Estimated by a model fitted to DFT

## monoclinic HfO2 in P21/c, substitutional Sc on the Hf site next to Ta at a site normally held by Hf
ML-predicted HSE06 results
remark: shallow levels aren't counted
ε(-1/-2) above the valence band maximum: 5.39 eV